Q: What does ML-r2SCAN shifted to the HSE06 gap give for tetragonal SnCu<sub>2</sub>O<sub>4</sub> (space group No. 88)?
A: The RI at 589 nm is 2.59.

Task: estimate the ML-r2SCAN+rVV10 shifted to the HSE06 gap result for monoclinic C<sub>7</sub>H<sub>19</sub>Cl<sub>2</sub>N<sub>3</sub>OPtBi (space group No. 9).
Answer: RI at 589 nm 1.83

Task: estimate the ML-r2SCAN shifted to the HSE06 gap result for orthorhombic Sb<sub>2</sub>O<sub>5</sub> (space group No. 63).
Answer: RI at 589 nm 1.97

Task: estimate the ML-r2SCAN+U shifted to the HSE06 gap result for triclinic ZnFeO(PO<sub>4</sub>) (space group No. 2).
Answer: RI at 589 nm 1.94

Task: estimate the ML-r2SCAN+rVV10 shifted to the HSE06 gap result for triclinic I<sub>11</sub>H<sub>17</sub>BaCl<sub>2</sub>Ru<sub>3</sub> (space group No. 2).
Answer: RI at 589 nm 2.21

Q: What does ML-r2SCAN shifted to the HSE06 gap + SOC give for cubic Na<sub>2</sub>InNpO<sub>6</sub> (space group No. 225)?
A: The RI at 589 nm is 2.19.

Q: What does ML-r2SCAN shifted to the HSE06 gap give for monoclinic RbPH<sub>2</sub>S<sub>2</sub> (space group No. 15)?
A: The RI at 589 nm is 1.90.

Q: What does ML-r2SCAN+U shifted to the HSE06 gap give for monoclinic BaMo<sub>2</sub>(P<sub>2</sub>O<sub>7</sub>)<sub>2</sub> (space group No. 15)?
A: The RI at 589 nm is 1.78.

Task: estimate the ML-r2SCAN shifted to the HSE06 gap + SOC result for trigonal Ge<sub>6</sub>BiMo<sub>3</sub>P<sub>3</sub>O<sub>27</sub> (space group No. 150).
Answer: RI at 589 nm 1.92

Task: estimate the ML-r2SCAN+U shifted to the HSE06 gap result for triclinic Ni<sub>2</sub>HfO<sub>5</sub> (space group No. 2).
Answer: RI at 589 nm 2.93

Q: What does ML-r2SCAN+rVV10 shifted to the HSE06 gap give for trigonal TlSrBiBr<sub>6</sub> (space group No. 163)?
A: The RI at 589 nm is 2.11.

Q: What does ML-r2SCAN+rVV10 shifted to the HSE06 gap give for Cs2TlBr5 (space group Pnma)?
A: The RI at 589 nm is 2.13.

Task: estimate the ML-r2SCAN+rVV10 shifted to the HSE06 gap result for triclinic C<sub>24</sub>H<sub>34</sub>P<sub>4</sub>O<sub>6</sub> (space group No. 2).
Answer: RI at 589 nm 1.73

Task: estimate the ML-r2SCAN+rVV10 shifted to the HSE06 gap result for triclinic GaTl<sub>4</sub>N<sub>2</sub>H<sub>4</sub>Br<sub>3</sub> (space group No. 2).
Answer: RI at 589 nm 2.43

Q: What does ML-r2SCAN shifted to the HSE06 gap give for monoclinic BiWO<sub>4</sub>F (space group No. 12)?
A: The RI at 589 nm is 1.93.

Q: What does ML-r2SCAN+rVV10 shifted to the HSE06 gap give for trigonal KCaInCl<sub>6</sub> (space group No. 163)?
A: The RI at 589 nm is 1.68.

Q: What does ML-r2SCAN+U shifted to the HSE06 gap give for Cd2Mn3O8 (space group C2/m)?
A: The RI at 589 nm is 2.45.

Task: estimate the ML-r2SCAN+rVV10 shifted to the HSE06 gap result for orthorhombic (N<sub>2</sub>H<sub>5</sub>)(H<sub>2</sub>AsO<sub>4</sub>) (space group No. 19).
Answer: RI at 589 nm 1.59

Task: estimate the ML-r2SCAN+rVV10 shifted to the HSE06 gap result for tetragonal Tl<sub>4</sub>HgBr<sub>6</sub> (space group No. 128).
Answer: RI at 589 nm 2.47

Task: estimate the ML-r2SCAN+rVV10 shifted to the HSE06 gap result for orthorhombic YCuTeS (space group No. 57).
Answer: RI at 589 nm 3.70

Task: estimate the ML-r2SCAN shifted to the HSE06 gap result for CaP2O7 (space group P21).
Answer: RI at 589 nm 1.57

Q: What does ML-r2SCAN+rVV10 shifted to the HSE06 gap give for monoclinic Fr<sub>2</sub>SiS<sub>4</sub> (space group No. 12)?
A: The RI at 589 nm is 2.07.

Q: What does ML-r2SCAN+rVV10 shifted to the HSE06 gap give for rhombohedral RbTmSe<sub>2</sub> (space group No. 166)?
A: The RI at 589 nm is 2.38.

Task: estimate the ML-r2SCAN shifted to the HSE06 gap result for monoclinic KAl<sub>5</sub>Te<sub>8</sub> (space group No. 5).
Answer: RI at 589 nm 2.85

Q: What does ML-r2SCAN+rVV10 shifted to the HSE06 gap give for Rb3La2Y2Ag3Bi2S12 (space group P4/mmm)?
A: The RI at 589 nm is 2.91.

Q: What does ML-r2SCAN+U shifted to the HSE06 gap give for monoclinic Ba<sub>2</sub>CuCdCo<sub>2</sub>F<sub>14</sub> (space group No. 15)?
A: The RI at 589 nm is 1.57.

Q: What does ML-r2SCAN shifted to the HSE06 gap give for SrP2O6 (space group P21/c)?
A: The RI at 589 nm is 1.59.

Q: What does ML-r2SCAN shifted to the HSE06 gap give for orthorhombic Ag<sub>2</sub>HgSiSe<sub>4</sub> (space group No. 64)?
A: The RI at 589 nm is 3.16.

Q: What does ML-r2SCAN shifted to the HSE06 gap give for rhombohedral GaSc(InO<sub>3</sub>)<sub>2</sub> (space group No. 148)?
A: The RI at 589 nm is 2.05.

Task: estimate the ML-r2SCAN shifted to the HSE06 gap result for Sr2MgZr4BeN8 (space group P-1).
Answer: RI at 589 nm 2.96

Task: estimate the ML-r2SCAN+rVV10 shifted to the HSE06 gap result for monoclinic K<sub>2</sub>Ca<sub>4</sub>P<sub>7</sub>I<sub>8</sub>Br<sub>5</sub> (space group No. 12).
Answer: RI at 589 nm 2.17

Q: What does ML-r2SCAN+rVV10 shifted to the HSE06 gap give for TlInThCl6 (space group P-31c)?
A: The RI at 589 nm is 1.88.